# ML estimates for real and hypothetical materials

With ML-DFT (r2SCAN), we obtain for amorphous SiO2/HfO2 with a dipole layer of Bi oxide (remark: a learned potential made the glass; this method failed a lab check; the HfO2 is largely crystalline) a ΔVt of -0.719 V. With ML-r2SCAN+rVV10, we obtain for Br6 Na2 Te1 [I4/m, No. 87] an estimated bandgap of 2.44 eV.